Estimated by a model fitted to DFT

cubic Ta(110) deposited on hexagonal Er(10-11) | ML-predicted r²SCAN+rVV10 | work of separation 3.24 J/m²
I-42d ZnSiAs2(100) on Ibam SiS2(010) | ML-predicted r²SCAN+rVV10 | work of separation 0.23 J/m²
P-3m1 Ge2As2Te5(0001) on R-3c Al2O3(0001) | ML-predicted r²SCAN+rVV10 | work of separation 0.48 J/m²
Pm-3m ZrRh3(100) on Im-3m Li(100) | ML-predicted r²SCAN+rVV10 | work of separation 2.92 J/m²